Rough figures, taken from calculations and perturbed at random

Q: What does approximate DFT-HSE06 give for Y incorporated on the Ca sublattice paired with a missing F atom in fluorite CaF₂?
A: The (+/0) defect level above the top of the valence band is 7.5 eV.

Task: estimate the approximate DFT-HSE06 result for Si on Hf's site next to a vacancy of O in HfZrO4 (space group Pc) (an ordered alloy).
Answer: (0/−) defect level below the bottom of the conduction band 1.34 eV

Q: What does approximate DFT-r2SCAN give for F interstitial migration in anatase TiO₂ (singly positive) (remark: At the highest saddle the closed shell isn't the lowest electronic state)?
A: The migration barrier within the (0 0 1) plane is 2.6 eV.

Q: What does approximate DFT-HSE06 give for Ca on Ga's site next to N on O's site in beta-Ga2O3 (space group C2/m) (remark: Ca_Ga–N_O(+1) has rearranged away from the named sites; the host may rearrange around Ca_Ga–N_O(+1))?
A: The (+/−) defect level above the top of the valence band is 2.18 eV.

Q: What does approximate DFT-HSE06 give for N on C's site next to interstitial H in C (space group Fd-3m)?
A: The binding energy of the complex (neutral defects, positive if bound) is 4.01 eV.

Task: estimate the approximate DFT-HSE06 result for La on Hf's site next to interstitial H in HfO2 (space group Pca21).
Answer: binding energy of the complex (La_Hf′ + Hᵢ′ -> (La_Hf–Hᵢ)′′, positive if bound) 0.71 eV

Task: estimate the approximate DFT-HSE06 result for substitutional Ge paired with Ni at an interstitial site in Si (remark: Ge_Si–Ni_i(+1) is lower with its parts further apart).
Answer: binding energy of the complex (Ge_Si× + Niᵢ× + h⁺ -> (Ge_Si–Niᵢ)•, positive if bound) -0.12 eV

Task: estimate the approximate DFT-HSE06 result for Zr incorporated on the Al sublattice paired with Zr incorporated on the Al sublattice in alpha-Al₂O₃.
Answer: (0/−) defect level above the top of the valence band 6.37 eV

Q: What does approximate DFT-HSE06 give for N on C's site next to N on C's site in 4H-SiC (space group P63mc)?
A: The binding energy of the complex (neutral defects, positive if bound) is 0.73 eV.

Task: estimate the approximate DFT-HSE06 result for N incorporated on the As sublattice paired with a missing Ga atom in GaAs.
Answer: (2−/3−) defect level above the top of the valence band 0.37 eV

Task: estimate the approximate DFT-HSE06 result for La migration by the interstitial mechanism in SiGe (space group F-43m) (ordered zinc-blende, charge +3) (remark: In r2SCAN, at the highest saddle, a mostly empty level lies below the host's valence edge, so the defect may not quite hold this charge there; At the highest saddle the closed shell isn't the lowest electronic state).
Answer: 3D migration barrier 1.18 eV

Task: estimate the approximate DFT-HSE06 result for Mo migration by the interstitial mechanism in LaAlO3 (space group R-3c) (rhombohedral, charge +2, unpaired electrons: 4) (remark: If the spin changes on the way, to 2 unpaired electrons, the barrier in r2SCAN could be as low as 0.89 eV; If the spin changes on the way, to 2 unpaired electrons, the barrier in HSE06 could be as low as 0.89 eV; If the spin changes on the way, to 0 unpaired electrons, the barrier in r2SCAN in the smaller cell could be as low as 1.03 eV; In r2SCAN, in the smaller cell, this record's own spin lies at only 1.24 eV at the highest saddle of the path with 0 unpaired electrons).
Answer: 3D migration barrier 2.07 eV